Machine-learning estimates, not calculations

Crystal  Symmetry  Case  Functional  Result
HfZrO4  -  interstitial Cr atom with charge +3, ordered ferroelectric  surrogate r2SCAN  diffusion barrier 2.65 eV
zinc-blende BAs  -  0 state of Zr interstitial  ML-predicted r2SCAN  hopping barrier for long-range diffusion 2.71 eV
CdTe  -  Hf_Cd–V_Cd pair with charge 0, zinc-blende  surrogate HSE06  kinetic barrier to long-range diffusion 1.43 eV
In0.5Ga0.5As, with In and Ga in alternate (001) planes (the real alloy is mostly random)  -  Nb on interstitial sites in charge state +1  ML-predicted r2SCAN  rate-limiting migration barrier 0.89 eV
Ta  -  vacancy-mediated P_Ta (V_Ta partner), bcc  estimated r2SCAN  rate-limiting migration barrier 1.09 eV
zinc-blende ZnS  -  Ti on interstitial sites carrying total charge +3  ML-HSE06  migration barrier 1.5 eV
SiC  F-43m  vacancy-mediated Zn diffusion, 3C, on C's site, paired with a vacancy of C, charge +2  ML-estimated r2SCAN  migration energy 4.87 eV
TaN  P-6m2  Sn migration by the vacancy mechanism, WC-type, on Ta's site, paired with a vacancy of Ta  ML-predicted r2SCAN  energy barrier for diffusion (excluding formation) 3.5 eV
ZnO  -  Pt in interstitial configuration, q = +2, wurtzite  ML-estimated HSE06  energy barrier for diffusion (excluding formation) 1.31 eV
zircon-type HfSiO4  I4_1/amd  interstitial vanadium diffusion, 5+ charge state  ML-HSE06  migration barrier 1.28 eV
BeO  -  I substituting O and migrating via a O vacancy in charge state +1, wurtzite  ML-r2SCAN  activation energy for migration 5.23 eV
bixbyite In2O3  -  Co atom at an interstitial site carrying total charge +1  ML-r2SCAN  activation energy for migration 0.85 eV
TiO2  -  interstitially diffusing Bi, q = +3, anatase  ML-r2SCAN  migration barrier 1.46 eV
Ga2O3  -  Cd substituting Ga and migrating via a Ga vacancy in charge state -4, β-phase  ML-r2SCAN  energy barrier for diffusion (excluding formation) 1.97 eV
ZrO2  P21/c  migration of interstitial As, monoclinic, charge +1  estimated r2SCAN  rate-limiting migration barrier 2.73 eV
Al2O3  -  Te_O–V_O pair [-2], θ-phase  ML-estimated r2SCAN  hopping barrier for long-range diffusion 4.66 eV